cubic ZrRh3 (111) grown on tetragonal CuGaS2 (110) by ML-r²SCAN+rVV10 (remark: this method failed a lab check) -> work of separation 2.5 J/m²
FeIrO3 (P21/c) by ML-PBEsol+U -> static dielectric constant 22
GaAs2AuS4O4 (P21), (001) surface by ML-DFT-r2SCAN -> surface energy 0.2 J/m²
glassy Sb–Te–Se (22 at.% Sb, 72 at.% Te and 6 at.% Se) by ML-r²SCAN+D3 (remark: a learned potential made the glass) -> predicted gap without tail states 0.9 eV
IrNb4C2S4 (#10) by ML-DFT-r2SCAN -> shear modulus 88 GPa
Cd5OS4 (P-4m2), (114) surface, from the bulk band edges by ML-DFT-r2SCAN -> ionization potential 6.2 eV
MgTiSb2O8 (#35) by ML-r²SCAN+U -> bulk modulus 197 GPa
RbCdAs (P4/nmm), interstitial Cl by an ML model of the study of a defect (r²SCAN+rVV10, against HSE06's band edges) (remark: further charges may be stable) -> defect's formation energy in mid-gap, under the growth that favours it 1.9 eV